compound & space group & system & functional & remark & result \\
\hline
C2H5RbN3O4PS & P-1, #2 & neutral vacancy on the N sublattice, N-rich & ML-r2SCAN+rVV10 & - & energy of formation 2.78 eV \\
NiTi2Ge & P21/m, #11 & - & ML-DFT-r2SCAN & - & incompressibility 151 GPa \\
amorphous arsenic-selenium-sulfur (55 at.% As, 34 at.% Se and 11 at.% S) & - & - & ML-DFT-r2SCAN & a learned potential made the glass & static relative permittivity ε_r 11.6 \\
amorphous scandium-silicon-hydrogen (74 at.% Sc, 13 at.% Si and 13 at.% H, ρ = 2.265 g/cm³) & - & - & ML-r2SCAN+rVV10 & a learned potential made the glass & energy of formation ΔE_f -0.23 eV atom⁻¹ \\
KF(100) (Fm-3m)/ScAl3N4(010) (Cm) [wurtzite (11-20)] heterojunction & - & - & ML-r2SCAN+rVV10 with HSE06 band edges & - & valence band offset E_v(film) − E_v(substrate) -4.52 eV \\
NbYTlO2 & P3, #143 & - & ML-DFT-r2SCAN & - & ΔE_f -2.24 eV atom⁻¹ \\
ScAgS2 & I-42d, #122 & vacancy on the Sc sublattice & ML-r2SCAN+rVV10 with HSE06 band edges & further charges may be stable & (-1/0) level relative to the valence band maximum 1.01 eV \\
SnPrKSe3(0001) surface & P3m1, #156 & - & ML-r2SCAN+rVV10 & - & surface energy per unit area 0.44 J m-2 \\
PbSnO3/KNbO3 heterostructure (substrate: KNb0.75Sb0.25O3(001)) & - & - & an ML model of a dielectric-dependent hybrid+SOC & this method failed a lab check & valence band offset E_v(first layer) − E_v(second layer) 0.39 eV \\
PbCs2Si & I41/a, #88 & - & ML-DFT-r2SCAN & without LO-TO splitting & highest-frequency Γ mode without LO–TO splitting 340 cm-1 \\
FeNdSi2O7 & P21/c, #14 & - & ML-r2SCAN+U & - & shear modulus μ 67 GPa \\
BN(110) (F-43m)/SrS2(001) (I4/mcm) heterojunction & - & - & ML-r2SCAN+rVV10 with HSE06 band edges & - & valence band offset E_v(film) − E_v(substrate) -1.85 eV \\
NiZrHf & Fmmm, #69 & - & ML-DFT-r2SCAN & - & shear modulus μ 25.1 GPa \\
SnMg2La3Ca4Ba2 & P-6m2, #187 & - & ML-DFT-r2SCAN & - & intraband plasma frequency 1.50 eV \\
TaTiZnN & Cmcm & neutral Zn vacancy, Zn-rich & ML-DFT-r2SCAN & - & energy of formation 1.93 eV \\
ordered Mg0.5Hg0.5Te & R3m, #160 & native Hg interstitial & ML-r2SCAN+rVV10 with HSE06 band edges & further charges may be stable & (0/+1) level relative to the valence band maximum 0.97 eV \\
C(110) (Fd-3m)/SrMg2N2(0001) (P-3m1) heterojunction, fit 2 & - & - & ML-r2SCAN+rVV10 with HSE06 band edges & - & valence band offset E_v(film) − E_v(substrate) -1.23 eV \\
Zn26GeS27 & F-43m, #216 & - & ML-r2SCAN+rVV10 & - & isotope-pure κ_ph at T = 300 K, averaged over directions (BTE, r2SCAN) 12.7 W m-1 K-1 \\
Sn2Sb2Se5 & P-3m1, #164 & - & ML-r2SCAN+rVV10 & - & hole effective mass 0.226 m_e \\
Cs2NaC2O6 & R3, #146 & - & ML-DFT-r2SCAN & - & predicted energy gap 0.00 eV \\
amorphous Hf63In23Lu14 oxide & - & - & ML-r2SCAN+rVV10 & a learned potential made the glass & energy of formation ΔE_f -3.32 eV atom⁻¹ \\
Cd(0001)/BiOCl monolayer junction & - & - & ML-r2SCAN+rVV10 with HSE06 band edges & this method failed a lab check & E_c − E_F at the interface -0.36 eV \\
amorphous Al34.3B9.1O39.6N17 & - & - & ML-r2SCAN+rVV10 & a learned potential made the glass & Young's modulus of elasticity 166 GPa \\
CuBSeS & Cc, #9 & N replacing Se & ML-r2SCAN with HSE06 band edges & further charges may be stable & (-1/0) level relative to the valence band maximum 0.06 eV \\